Estimates for ideal, clean interfaces

Crystal	Theory	Remark	W_sep [J m-2]
cubic Pd₃Sn (110)/rhombohedral LiRhO₂ (101̄4) junction	surrogate r2SCAN+rVV10	this method failed a lab check: work of separation	1.88
hexagonal Ru (0001)/rhombohedral Bi₃Se₄ (0001) junction	surrogate r2SCAN+rVV10	-	2.35
Al(001) on LiYF4(112) (scheelite structure)	surrogate r2SCAN+rVV10	this method failed a lab check: a work of adhesion's change between two substrates	0.34
Ce (001)/KMgF₃ (110)	surrogate r2SCAN+rVV10	this method failed a lab check: a work of adhesion's change between two substrates	0.94
B2 TmTl (100)/orthorhombic YF₃ (010) junction	surrogate r2SCAN+rVV10	this method failed a lab check: work of separation	1.03
pyrite CuS₂ (100)/TiSi₂ (010) [Cmcm] junction	surrogate r2SCAN+rVV10	-	2.35
Re (0001)/V₂C (110)	surrogate r2SCAN+rVV10	this method has passed no lab check, and failed one on pairs that react	4.97
hexagonal WN (101̄0)/rhombohedral NaLuS₂ (0001) junction	surrogate r2SCAN+rVV10	this method failed a lab check: work of separation	0.51
I41md TaP(101) on I4/mmm HfH2(112)	surrogate r2SCAN+rVV10	-	2.77
hexagonal WB₂ (0001)/cubic ThN (111) junction	surrogate r2SCAN+rVV10	-	4.07
tetragonal CoPt (101)/cubic MgPd (110) junction	surrogate r2SCAN+rVV10	-	3.29
tetragonal PdHg (101)/hexagonal Sc₅Ge₃ (0001) junction	surrogate r2SCAN+rVV10	-	2.57